Properties predicted by machine learning (not first-principles results):

* La₅Co₂Si₃Pd₂ (P2₁/m, no. 11): ML-r2SCAN colour CIELAB (L*) 75.1
* Sm5Pt2Bi (I4/mcm): ML-r2SCAN colour CIELAB (L*) 72.3
* TaTiCoPt9 (C2): ML-r2SCAN colour CIELAB (L*) 82.2
* Ca₃CuAg₈ (R3m, no. 160): ML-r2SCAN colour CIELAB (L*) 89.3